ML estimates for real and hypothetical materials:

With ML-r2SCAN with HSE06's shift, we obtain for a-Te0.91Si0.09OxNy (N/(N+O) = 0.5) (remark: a learned potential made the glass; this method failed a lab check) an estimated Tauc bandgap Eg of 2.5 eV.